Estimates for ideal, clean interfaces

| compound | method | remark | interfacial work of separation [J/m2] |
|---|---|---|---|
| rhombohedral BiAlO3 (11-20) covered by α-Ga (111) | estimated r²SCAN+rVV10 | this method failed a lab check: work of separation | 1.27 |
| P4/mmm TaRu(110) on P21212 Pd7Se4(010) | estimated r²SCAN+rVV10 | - | 3.45 |
| trigonal CaMg2As2 (0001) covered by C15 HfMo2 (100) | estimated r²SCAN+rVV10 | this method failed a lab check: work of separation | 2.38 |
| rhombohedral GST124 (0001) covered by hexagonal beryllium (0001) | estimated r²SCAN+rVV10 | this method failed a lab check: work of separation | 0.37 |
| CsCl-type TbZn (110) covered by cubic niobium monoxide (100) | estimated r²SCAN+rVV10 | - | 2.79 |
| trigonal CaZn2P2 (0001) covered by tetragonal copper indium diselenide (101) | estimated r²SCAN+rVV10 | - | 0.59 |
| strontium (111)/zirconia (111) (baddeleyite structure) interface | estimated r²SCAN+rVV10 | this method failed a lab check: a work of adhesion's change between two substrates | 0.96 |
| rhombohedral rubidium iodate (11-20) covered by orthorhombic germanium selenide (100) | estimated r²SCAN+rVV10 | - | 0.32 |
| cubic copper(I) iodide (100) covered by zinc-blende aluminum antimonide (100) | estimated r²SCAN+rVV10 | - | 0.97 |
| orthorhombic LaAsTe (001) covered by emplectite BiCuS2 (001) | estimated r²SCAN+rVV10 | - | 0.67 |
| fcc nickel (110) covered by L21 Co2FeAl (110) | estimated r²SCAN+rVV10 | - | 4.12 |
| beryllium (0001)/yttrium orthosilicate (001) (X2 oxyorthosilicate type) interface | estimated r²SCAN+rVV10 | this method failed a lab check: a work of adhesion's change between two substrates | 1.09 |
| tetragonal silver aluminum selenide (101) covered by hexagonal chromium antimonide (10-10) | estimated r²SCAN+rVV10 | this method failed a lab check: work of separation | 0.87 |
| cubic LaPt2 (110) covered by hexagonal Zr5Ge3 (10-10) | estimated r²SCAN+rVV10 | - | 3.86 |
| cubic tantalum nitride (100) covered by rock-salt PaAs (100) | estimated r²SCAN+rVV10 | - | 1.82 |
| P63/mmc PdTe(10-11) on P-3m1 La2O2S(0001) | estimated r²SCAN+rVV10 | this method failed a lab check: work of separation | 0.65 |
| Fm-3m Al(100) on Fm-3m Co2MnAl(111) | estimated r²SCAN+rVV10 | - | 4.23 |
| Pnma Co2Si(001) on Pm-3m ThRh3(111) | estimated r²SCAN+rVV10 | - | 4.02 |
| Fm-3m Co2FeAl(111) on P63/mmc YSF(0001) | estimated r²SCAN+rVV10 | this method failed a lab check: work of separation | 1.07 |
| zircon-type yttrium orthovanadate (110) covered by rhombohedral Ba3Nb2O8 (0001) | estimated r²SCAN+rVV10 | - | 0.8 |
| cubic silicon (100) covered by cubic yttrium nitride (100) | estimated r²SCAN+rVV10 | - | 1.35 |
| hexagonal molybdenum disulfide (0001) covered by rhombohedral RbTbSe2 (0001) | estimated r²SCAN+rVV10 | - | 0.29 |
| rhombohedral NaHoS2 (10-14) covered by tetragonal barium tungstate (001) | estimated r²SCAN+rVV10 | - | 0.77 |
| Fm-3m Li2S(111) on Fm-3m SrF2(111) | estimated r²SCAN+rVV10 | - | 0.95 |